# A fitted model's guesses for real and hypothetical materials

Crystal; Symmetry; System; Theory; Remark; Result
GaP/In₀.₃₁₂₅Al₀.₀₆₂₅Ga₀.₆₂₅As₀.₇₅P₀.₂₅ heterojunction, strained to GaAs (001); -; -; ML-HSE06 + SOC; this method failed a lab check; VBO (GaP − In₀.₃₁₂₅Al₀.₀₆₂₅Ga₀.₆₂₅As₀.₇₅P₀.₂₅) -0.24 eV
a-B₀.₄₈Co₀.₂₈Zr₀.₂₄; -; -; ML-DFT (r2SCAN); "a learned potential made the glass; the modulus is about 15% above a fully relaxed glass's"; E 205 GPa
amorphous Co₀.₅₈Ni₀.₂₂B₀.₂ alloy; -; -; ML-DFT (r2SCAN); a learned potential made the glass; volumetric mass density 8.38 g/cm3
RhGe/N-terminated diamond(100); -; -; ML-DFT (r2SCAN); -; interface energy per unit area 3.95 J m-2
CuAu(101) on LiYF4(112) (scheelite structure); -; -; ML-r²SCAN+rVV10 with HSE06 band edges; -; Schottky barrier Φn 4.49 eV
Mg(0001)/monolayer BiOI contact; -; -; ML-r²SCAN+rVV10; -; work of separation without relaxation 0.25 J m-2
Hg₄ZnAs₂Cl₄; I4̄; (301) surface plane; ML-r²SCAN+rVV10; -; γ_surf 0.32 J m-2
IrGa/β-Ga₂O₃(2̄01); -; -; ML-DFT (r2SCAN); -; interface energy per unit area 1.01 J m-2
SrFeAlO₄; I4̄; -; ML-r²SCAN+U; without LO-TO splitting; highest phonon wavenumber at q = 0 (without LO–TO splitting) 829 cm-1
orthorhombic BaZnOS(001)/monoclinic Ga₂O₃(100) interface; -; -; ML-r²SCAN+rVV10; this method failed a lab check; ideal work of separation 0.71 J m-2
K on BAs(110); -; -; ML-DFT (r2SCAN); -; interface energy per unit area 0.11 J m-2
TiV₆Mo₅; P3m1; (112̄0) surface plane; ML-DFT (r2SCAN); -; work function Φ 4.65 eV